Provenance: each value below was estimated by a machine-learned model emulating the named method, and none was calculated or measured. Some random noise has been added.

For a system consisting of the Co(0001)/VB(111) (CrB structure) junction incorporating H at 14.3 atoms per nm² (remark: not checked against measurements), the ML-predicted r2SCAN relaxed work of separation (cost per unit area of detaching the film, with the impurity on the more favourable face) is 3.0 J/m2.
Modelling W(110) on Ta-ended tungsten carbide-type TaN(10-12) with H impurities at 3.5e14 cm⁻² trapped beneath the film (remark: not checked against measurements) with ML-predicted r2SCAN, one finds that the relaxed separation work is 3.9 J/m².
System: Ti-ended 211 MAX-type Ti2AlC(0001) coated with TiN(001), with 0.45 ML of S at the boundary (remark: not checked against measurements); functional: ML-predicted r2SCAN; work of separation after relaxation: 1.2 J/m2.
Estimated relaxed separation work (lower of the values for leaving the impurity on the film or on the substrate) for an overlayer of Pt(111) on La-ended La2SiO5(010) (X1 oxyorthosilicate structure) with a sheet density of 1.1e15 Mg atoms per cm² at the buried interface (remark: this method failed a lab check: a work of adhesion's change between two substrates) (ML-predicted r2SCAN+rVV10): 1.8 J/m².
Turning to Rh(001) deposited over 2.1e14 atoms/cm² of O on LaAlO3(10-10) (rhombohedral perovskite structure) (remark: this method failed a lab check: a work of adhesion's change between two substrates), the ML-predicted r2SCAN+rVV10 relaxed adhesion energy (work per area to split the interface, minimized over which surface keeps the impurity) amounts to 1.7 J/m2.
The work of adhesion (energy per area to part the interface into relaxed surfaces, leaving the impurity where the energy is lower) that ML-predicted r2SCAN+rVV10 assigns to the Cu(111)-on-HfO2(111) (baddeleyite structure) interface carrying 1.2e15 B atoms per square centimetre (remark: this method failed a lab check: a work of adhesion's change between two substrates) is 1.1 J/m².
This section concerns a film of Ru(0001) on BaO-ended BaZrO3(001) (cubic perovskite structure) with F impurities at 6.6e14 cm⁻² at the interface (remark: not checked against measurements), whose film-substrate work of separation (including relaxation, with the impurity remaining on the surface where it is more stable) in ML-predicted r2SCAN is 1.02 J/m².
For a system consisting of Ru(0001)/molybdite-type MoO3(100) with 10.4 atoms/nm² of C between film and substrate (remark: this method failed a lab check: a work of adhesion's change between two substrates), the ML-predicted r2SCAN+rVV10 impurity-modified work of separation is 1.0 J/m².
ML-predicted r2SCAN+rVV10 predicts the interfacial work of separation for the interface between Bi(0001) and anti-CdI2-type Ta2C(01-12) containing N at a coverage of 2.12 ML (remark: this method has passed no lab check, and failed one on pairs that react) to be 0.4 J/m2.
For a system consisting of Fe(110) on NiGe(210) (MnP structure) with F at a coverage of 0.80 ML trapped beneath the film (remark: this method has passed no lab check, and failed one on pairs that react), the ML-predicted r2SCAN+rVV10 impurity-modified work of separation is 0.8 J/m2.
Next is W(110) deposited over 5.4e14 Si atoms per square centimetre on ZrO2(110) (polar orthorhombic hafnia structure) (remark: not checked against measurements), where ML-predicted r2SCAN puts the relaxed interfacial work of separation at 1.07 J/m2.
Next is Tl(0001) in contact with anti-rutile-type Ti2N(110) across an interface containing 9.5 atoms/nm² of O (remark: not checked against measurements), where ML-predicted r2SCAN puts the separation energy per unit area (after relaxation, impurity kept on the side that minimizes the energy) at 0.43 J/m2.
If you need the relaxed separation work (lower of the values for leaving the impurity on the film or on the substrate) for a film of Ag(001) on Ta-ended CuAl2-type Ta2B(001) with 1.3e15 atoms/cm² of Cr at the interface (remark: this method has passed no lab check, and failed one on pairs that react), ML-predicted r2SCAN+rVV10 gives 3.4 J/m².
We consider an overlayer of Au(001) on CaMoO4(001) (scheelite structure) with 0.92 ML of S at the buried interface (remark: this method failed a lab check: a work of adhesion's change between two substrates), for which the ML-predicted r2SCAN+rVV10 impurity-modified work of separation is about 0.5 J/m2.
With the ML-predicted r2SCAN functional, the interfacial work of separation (both surfaces relaxed, impurity retained by the one that binds it more strongly) for Pd(111) on Hf-ended SrHfO3(101) (orthorhombic perovskite structure) with F at 14.3 atoms per nm² where the two meet (remark: not checked against measurements) works out to about 1.4 J/m2.
For the relaxed separation energy per unit area of the Nb(110)/β-YF3-type YF3(010) boundary decorated with 8.4 atoms/nm² of H (remark: this method failed a lab check: a work of adhesion's change between two substrates), ML-predicted r2SCAN+rVV10 yields 0.41 J/m².
[ML-predicted r2SCAN] The relaxed separation energy per unit area for the Be(0001)/Nb-ended aluminium diboride-type NbB2(0001) interface after the addition of an amount of F equivalent to 0.62 ML (remark: not checked against measurements) is about 0.1 J/m2.
Entry for Cu(111) on MoO2(-101) (tugarinovite structure) with F impurities at 4.9e14 cm⁻² trapped beneath the film (remark: not checked against measurements): ML-predicted r2SCAN work of separation after relaxation = 0.97 J/m².
